ML estimates (not simulated directly).

According to ML-r2SCAN, amorphous La63Fe28Ca9 oxide (remark: a learned potential made the glass) has a low-frequency dielectric constant of 22.0.
According to ML-r2SCAN, a-Ge0.57Ga0.43O1.78 (remark: a learned potential made the glass) has a low-frequency dielectric constant of 8.5.
According to ML-r2SCAN, a-Se0.4Ge0.33As0.27 (remark: a learned potential made the glass) has a low-frequency dielectric constant of 14.8.
According to ML-r2SCAN, amorphous aluminum phosphorus silicon oxynitride (Al0.44P0.36Si0.2O1.33N0.42) (remark: a learned potential made the glass) has a low-frequency dielectric constant of 6.44.
According to ML-r2SCAN, amorphous niobium silicon oxynitride (Nb0.7Si0.3O0.94N0.94) (remark: a learned potential made the glass) has a low-frequency dielectric constant of 21.9.
At the ML-r2SCAN level, a-Zn0.49Sn0.21In0.17Y0.13O1.36 (remark: a learned potential made the glass) shows a low-frequency dielectric constant of 15.3.
At the ML-r2SCAN level, a-Te0.83Hf0.17 (remark: a learned potential made the glass) shows a low-frequency dielectric constant of 29.0.
At the ML-r2SCAN level, amorphous Ta61W34Nb5 oxide (remark: a learned potential made the glass) shows a low-frequency dielectric constant of 16.3.
At the ML-r2SCAN level, a-Se0.94Ta0.06 (remark: a learned potential made the glass) shows a low-frequency dielectric constant of 9.3.
At the ML-r2SCAN level, amorphous Sc41Zr38Te16Mg5 oxide (remark: a learned potential made the glass) shows a low-frequency dielectric constant of 20.4.
At the ML-r2SCAN level, amorphous Si66B23Zr11 oxide (remark: a learned potential made the glass) shows a low-frequency dielectric constant of 4.60.
According to ML-r2SCAN, amorphous Si75Ca13Al12 oxynitride with 59% N (remark: a learned potential made the glass) has a low-frequency dielectric constant of 8.5.
According to ML-r2SCAN, amorphous silicon-carbon-nitrogen-hydrogen (52 at.% Si, 7 at.% C, 18 at.% N and 23 at.% H, ρ = 2.540 g/cm³) (remark: a learned potential made the glass) has a low-frequency dielectric constant of 12.8.
According to ML-r2SCAN, a-Si-C (18 at.% C, balance Si, ρ = 2.364 g/cm³) (remark: a learned potential made the glass) has a low-frequency dielectric constant of 17.7.
According to ML-r2SCAN, amorphous La48B46Zr6 oxide (remark: a learned potential made the glass) has a low-frequency dielectric constant of 15.9.
According to ML-r2SCAN, a-Ti0.76Hf0.24Ox (remark: a learned potential made the glass) has a low-frequency dielectric constant of 27.7.
At the ML-r2SCAN level, amorphous Zn47In40Ga7Mg6 oxide (remark: a learned potential made the glass) shows a low-frequency dielectric constant of 14.0.
At the ML-r2SCAN level, amorphous tantalum calcium oxynitride (Ta0.95Ca0.05O0.661N1.176) (remark: a learned potential made the glass) shows a low-frequency dielectric constant of 26.0.
At the ML-r2SCAN level, amorphous Hf59Nb34Zr7 oxynitride with 34% N (remark: a learned potential made the glass) shows a low-frequency dielectric constant of 25.8.
According to ML-r2SCAN, amorphous aluminum hafnium silicon oxynitride (Al0.41Hf0.35Si0.24O0.993N0.535) (remark: a learned potential made the glass) has a low-frequency dielectric constant of 12.8.
According to ML-r2SCAN, a-Se0.72Li0.18S0.1 (remark: a learned potential made the glass) has a low-frequency dielectric constant of 10.1.
According to ML-r2SCAN, amorphous Cu52Mg48 oxide (remark: a learned potential made the glass) has a low-frequency dielectric constant of 11.6.
According to ML-r2SCAN, amorphous yttrium magnesium hafnium lanthanum oxynitride (Y0.36Mg0.29Hf0.28La0.07O0.843N0.434) (remark: a learned potential made the glass) has a low-frequency dielectric constant of 19.5.
At the ML-r2SCAN level, a-Y0.59Nb0.41O1.91 (remark: a learned potential made the glass) shows a low-frequency dielectric constant of 21.3.
According to ML-r2SCAN, a-Al0.47Ge0.37Si0.14B0.02O1.75 (remark: a learned potential made the glass) has a low-frequency dielectric constant of 7.19.
According to ML-r2SCAN, a-Si0.65Zn0.19B0.16O1.73 (remark: a learned potential made the glass) has a low-frequency dielectric constant of 4.82.
At the ML-r2SCAN level, amorphous Si58Ca22La20 oxynitride with 16% N (remark: a learned potential made the glass) shows a low-frequency dielectric constant of 11.2.
According to ML-r2SCAN, a-Zn0.59Al0.19Sn0.13Ga0.09O1.27 (remark: a learned potential made the glass) has a low-frequency dielectric constant of 12.2.
According to ML-r2SCAN, amorphous Hf63Si26Al11 oxide (remark: a learned potential made the glass) has a low-frequency dielectric constant of 12.8.
According to ML-r2SCAN, a-Se0.51Ge0.27Sb0.15Te0.07 (remark: a learned potential made the glass) has a low-frequency dielectric constant of 18.3.
At the ML-r2SCAN level, amorphous In72As20Zr4Zn4 oxide (remark: a learned potential made the glass) shows a low-frequency dielectric constant of 15.1.
According to ML-r2SCAN, amorphous Pt71Si22Hf7 oxide (remark: a learned potential made the glass) has a low-frequency dielectric constant of 10.7.